Machine-learning estimates, not calculations

formula, space group, system, theory, result
rutile GeO2, -, Se_int in charge state +4, ML-estimated r2SCAN, long-range migration barrier 2.11 eV
ZrO2, P42/nmc, "interstitial N diffusion, tetragonal, charge +1", ML-estimated HSE06, migration enthalpy 1.95 eV
GaN, -, "Ta atom at an interstitial site in charge state +1, wurtzite", ML-estimated r2SCAN, energy barrier for diffusion (excluding formation) 1.52 eV
Si, -, "Cr substituting Si and migrating via a Si vacancy in charge state +1, diamond-cubic", ML-predicted r2SCAN, long-range migration barrier 1.59 eV